Crystal & Space group & Method & Remark & κ$_{min}$ [W/(m K)] \\
\hline
NaYNiO$_6$ & P$\bar{3}$1c & ML-r2SCAN & - & 1.2 \\
Tl$_2$SiTe & I$\bar{4}$2d & ML-r2SCAN+rVV10 & - & 0.29 \\
CuCoSe$_4$ & P2/m & ML-r2SCAN & probably metallic, and in good metals electrons carry most of the heat & 0.67 \\
Tm$_2$Au$_2$Ga & P4$_2$/mnm & ML-r2SCAN & probably metallic, and in good metals electrons carry most of the heat & 0.49 \\
Al$_9$Ga$_3$Ni$_4$Ir & P$\bar{1}$ & ML-r2SCAN & probably metallic, and in good metals electrons carry most of the heat & 1.2 \\
Y$_9$Mg$_{17}$Ag$_{14}$Pd$_4$ & Pm$\bar{3}$m & ML-r2SCAN & probably metallic, and in good metals electrons carry most of the heat & 0.61 \\
K4Pd3Se2 & P42/mcm & ML-r2SCAN & - & 0.40 \\
MnCoGe$_2$ & Cmcm & ML-r2SCAN & probably metallic, and in good metals electrons carry most of the heat & 1.0 \\
Ta$_6$Ti$_3$N & R3 & ML-r2SCAN & probably metallic, and in good metals electrons carry most of the heat & 0.81 \\
HfThMg3Au3 & P-31m & ML-r2SCAN & probably metallic, and in good metals electrons carry most of the heat & 0.52 \\
aluminum trichloride (AlCl₃) & C2/m & ML-r2SCAN+rVV10 & - & 0.62 \\
Ti$_9$Zn$_3$AgGe & R$\bar{3}$m & ML-r2SCAN & probably metallic, and in good metals electrons carry most of the heat & 1.0 \\
Mg5Sc5Ag10Pd4 & Cmcm & ML-r2SCAN & probably metallic, and in good metals electrons carry most of the heat & 0.67 \\
Pd$_8$Ga$_2$Al & Immm & ML-r2SCAN & probably metallic, and in good metals electrons carry most of the heat & 0.8 \\
Pb2NdAl3O8 & Pn-3m & ML-r2SCAN & - & 1.0 \\
La$_4$NiRu$_3$ & P4/mmm & ML-r2SCAN & probably metallic, and in good metals electrons carry most of the heat & 0.48 \\
Sc$_4$AlP$_5$ & I4/m & ML-r2SCAN & probably metallic, and in good metals electrons carry most of the heat & 1.3 \\
Pt5Sn & C2/m & ML-r2SCAN & probably metallic, and in good metals electrons carry most of the heat & 0.64 \\
TiNbPd$_2$Sn$_2$ & Pmn2$_1$ & ML-r2SCAN & probably metallic, and in good metals electrons carry most of the heat & 0.74 \\
Ni7Rh3 & C2/m & ML-r2SCAN & probably metallic, and in good metals electrons carry most of the heat & 1.3 \\
Na$_3$Pt$_2$Al$_3$ & P4bm & ML-r2SCAN & probably metallic, and in good metals electrons carry most of the heat & 0.55 \\
Ta$_3$OsGa$_4$ & P4/mmm & ML-r2SCAN & probably metallic, and in good metals electrons carry most of the heat & 0.81 \\
Ti6FeSeS & I4/mmm & ML-r2SCAN & probably metallic, and in good metals electrons carry most of the heat & 1.2 \\
Y2Rh3In & P63/mmc & ML-r2SCAN & probably metallic, and in good metals electrons carry most of the heat & 0.70 \\
Y$_3$Zn$_2$Cu$_4$Sn$_2$Te$_{10}$S & Immm & ML-r2SCAN & probably metallic, and in good metals electrons carry most of the heat & 0.48 \\
Rh$_2$Pt$_3$Zn$_3$ & P2/m & ML-r2SCAN & probably metallic, and in good metals electrons carry most of the heat & 0.9 \\
Li$_4$Y$_6$MgGa$_4$Si$_5$ & Immm & ML-r2SCAN & probably metallic, and in good metals electrons carry most of the heat & 1.0 \\
BaPr$_4$Si$_5$O$_{17}$ & Pbca & ML-r2SCAN & - & 1.2 \\
Ti$_6$WRu$_5$ & Cmmm & ML-r2SCAN & probably metallic, and in good metals electrons carry most of the heat & 1.2 \\
ScPt$_5$ & Cmmm & ML-r2SCAN & probably metallic, and in good metals electrons carry most of the heat & 0.77 \\
ZrRe$_3$N$_6$ & P6$_3$/mcm & ML-r2SCAN & probably metallic, and in good metals electrons carry most of the heat & 1.5 \\
Ti$_4$V$_4$AuC$_6$N & R$\bar{3}$m & ML-r2SCAN & probably metallic, and in good metals electrons carry most of the heat & 2.0 \\